Estimates, from a fitted model

Columns: ML-estimated formation enthalpy [eV/atom]; ML-estimated total thermal conductivity [W m⁻¹ K⁻¹]; ML-estimated melting point [kelvin]; ML-estimated Debye temperature [K]; ML-estimated bulk modulus B [GPa]
Cr2IrRu2Cl16 | -0.9, 1.41, 600, 189, 16.0
RbCoBr3 (Pnma) | -1.3, 0.82, 770, 142, 16.8
LiTe2Tl3 | -0.46, 0.50, 770, 112, 22.1
terbium sesquitelluride | -1.6, 1.06, 1800, 203, 54
PbBrF7 | -1.5, 0.78, 390, 159, 14.8
Y2.85Tb0.15Al2 (P4_2/mnm) | -0.47, 1.79, 1400, 306, 63
ZrCl0.323Br2.907 | -1.7, 1.00, 800, 148, 15.2
cesium bromodichloride | -1.3, 0.481, 450, 114, 9.0
ferrous chromate | -1.7, 5.3, 1300, 472, 70
SnCl5 | -1.0, 1.22, 290, 138, 7.7
Ag2Rh4SeS10 | -0.43, 2.47, 1200, 273, 96
HfTi2O6 | -3.4, 3.40, 2200, 559, 177
Ca2TiS4 (P21/c) | -2.0, 1.48, 1500, 325, 44.2
BaO6 | -0.8, 1.08, 610, 221, 24.4
Yb2Ru | -0.28, 10.2, 1100, 159, 59
PdF | -1.0, 31.1, 1000, 249, 88
C7Zr5 | -0.74, 23.0, 2800, 679, 213
Lu2Ru2O7 | -2.5, 3.64, 2000, 449, 207
AgO2 | 0.08, 13.6, 880, 308, 79
Cu51Se14 | -0.06, 7.5, 1100, 247, 89
Rh4Te | -0.10, 15.1, 1600, 292, 198
CsAsO3 | -1.8, 1.71, 890, 203, 21.6
BaTcO3 | -2.5, 5.3, 2100, 436, 152
molybdenum monocarbide | -0.19, 130, 2900, 756, 351
Co2Ge3 (P-4c2) | -0.16, 9.1, 1100, 387, 142
Hf2Cd | -0.13, 23.4, 1800, 250, 102
Tl(AgTe)2 (I4/mmm) | -0.15, 5.7, 800, 116, 32.3
BrF2KO2 | -1.1, 0.84, 490, 211, 16.5
Ba12Cd17O29 | -2.0, 2.55, 1700, 313, 98
YAlGa3 | -0.48, 22.2, 1100, 300, 77
KCdBr3 | -1.5, 0.56, 700, 155, 20.2
Li2Si | -0.25, 10.3, 1100, 557, 35.2